Surrogate-model predictions for known or invented materials:

We ran ML-DFT-r2SCAN on tetragonal CaPd6Si2 (P4/mmm) and found that its cohesive energy with spin-orbit coupling is 4.7 eV/atom. We ran ML-DFT-r2SCAN on orthorhombic V5Fe6As (Immm) and found that its cohesive energy with spin-orbit coupling is 4.6 eV/atom. When Ba6Hf3Al11Zn3Ag3Au (Pmm2) is calculated with ML-DFT-r2SCAN, the cohesive energy with spin-orbit coupling is 3.5 eV/atom. We ran ML-DFT-r2SCAN on tetragonal Pd2Ir3CuSi4 (P-4m2) and found that its cohesive energy with spin-orbit coupling is 5.5 eV/atom. When ErMn2Co7Sb25 (P-62m) is calculated with ML-DFT-r2SCAN, the cohesive energy with spin-orbit coupling is 3.2 eV/atom. We ran ML-DFT-r2SCAN on hexagonal Y2TaIr3 (P6_3/mmc) and found that its cohesive energy with spin-orbit coupling is 6.7 eV/atom. When rhombohedral Ir3Zn2Ga2 (R-3m) is calculated with ML-DFT-r2SCAN, the cohesive energy with spin-orbit coupling is 4.3 eV/atom. When tetragonal Hf2Pt9Ge (P4/mmm) is calculated with ML-DFT-r2SCAN, the cohesive energy with spin-orbit coupling is 6.0 eV/atom. When C16H8Br6ClTe12 (P-1) is calculated with ML-r2SCAN+rVV10, the cohesive energy with spin-orbit coupling is 4.0 eV/atom. When tetragonal EuHf2Mn4In4Pt2 (P-4m2) is calculated with ML-DFT-r2SCAN, the cohesive energy with spin-orbit coupling is 4.0 eV/atom. We ran ML-r2SCAN+rVV10 on Rb2Yb2BeBr8 (P21/m) and found that its cohesive energy with spin-orbit coupling is 3.5 eV/atom. We ran ML-r2SCAN+rVV10 on Li2CaPuCl8 (P-1) and found that its cohesive energy with spin-orbit coupling is 3.8 eV/atom. We ran ML-DFT-r2SCAN on hexagonal V4AuC2Si (P-6m2) and found that its cohesive energy with spin-orbit coupling is 5.8 eV/atom. When tetragonal Mg5Pt4Au (P4/mmm) is calculated with ML-DFT-r2SCAN, the cohesive energy with spin-orbit coupling is 4.1 eV/atom. When orthorhombic VRhTe (Cmcm) is calculated with ML-DFT-r2SCAN, the cohesive energy with spin-orbit coupling is 4.4 eV/atom. We ran ML-r2SCAN+rVV10 on Sr6Sb2H (P21/c) and found that its cohesive energy with spin-orbit coupling is 2.9 eV/atom. When tetragonal Ca2Ni9Sb (P4/mmm) is calculated with ML-DFT-r2SCAN, the cohesive energy with spin-orbit coupling is 4.0 eV/atom. When rhombohedral HfSb2S6 (R3) is calculated with ML-r2SCAN+rVV10, the cohesive energy with spin-orbit coupling is 4.0 eV/atom. We ran ML-r2SCAN+rVV10 on cubic Be3CdTe4 (P-43m) and found that its cohesive energy with spin-orbit coupling is 3.1 eV/atom. When BiTi11N11 (P4/nmm) is calculated with ML-DFT-r2SCAN, the cohesive energy with spin-orbit coupling is 6.3 eV/atom. When FeGa2Al (P21/c) is calculated with ML-DFT-r2SCAN, the cohesive energy with spin-orbit coupling is 3.6 eV/atom. We ran ML-DFT-r2SCAN on orthorhombic La2PtMg (Pmc2_1) and found that its cohesive energy with spin-orbit coupling is 4.4 eV/atom. When tetragonal MgTi2Sn4 (P4/nmm) is calculated with ML-DFT-r2SCAN, the cohesive energy with spin-orbit coupling is 3.5 eV/atom. When NaCd2Hg3Cl11 (P-3m1) is calculated with ML-r2SCAN+rVV10, the cohesive energy with spin-orbit coupling is 2.3 eV/atom.